Estimates for ideal, clean interfaces

Formula	Theory	Remark	Interfacial work of separation [J/m^2]
Fm-3m K2Te (110)/F-43m CdTe (110)	ML-predicted r2SCAN+rVV10	-	0.43
P63/mmc LaSeF (10-10)/Fd-3m Ge (100)	ML-predicted r2SCAN+rVV10	-	0.45
Pm-3m BaZrO3 (100)/F-43m CdS (100)	ML-predicted r2SCAN+rVV10	-	1.11
Cmcm Pd3Te2 (110)/Pnma Ni3B (010)	ML-predicted r2SCAN+rVV10	-	3.07
Cd (0001) on BaF2 (110)	ML-predicted r2SCAN+rVV10	this method failed a lab check: a work of adhesion's change between two substrates	0.38
Fm-3m Al (100)/P4/nmm SmSF (001)	ML-predicted r2SCAN+rVV10	this method failed a lab check: work of separation	1.01
P6/mmm ZrB2 (11-20)/R-3c InF3 (01-12)	ML-predicted r2SCAN+rVV10	this method failed a lab check: work of separation	1.76
P4/nmm ThOS (001)/I4/mcm SrS2 (001)	ML-predicted r2SCAN+rVV10	-	0.51
F-43m ZnSe(100) on Fm-3m K2Te(110)	ML-predicted r2SCAN+rVV10	-	0.71
P6/mmm ZrB2 (10-11)/R3m BaTiO3 (11-20)	ML-predicted r2SCAN+rVV10	this method failed a lab check: work of separation	1.61
I4/mmm ZrH2 (112)/P3121 IrGe4 (10-11)	ML-predicted r2SCAN+rVV10	-	1.87
I4/mcm V5Si3 (101)/P6/mmm ThIr5 (11-21)	ML-predicted r2SCAN+rVV10	-	5.82
P63/mmc Ti(0001) on P6/mmm ScB2(11-20)	ML-predicted r2SCAN+rVV10	-	4.35
F-43m GaN (110)/P63/mmc MoS2 (0001)	ML-predicted r2SCAN+rVV10	-	0.34
P2/c InNbO4(110) on Pnma GdAlO3(100)	ML-predicted r2SCAN+rVV10	-	1.95
I-42d CuInSe2 (101)/P-3m1 CaZn2P2 (0001)	ML-predicted r2SCAN+rVV10	-	0.59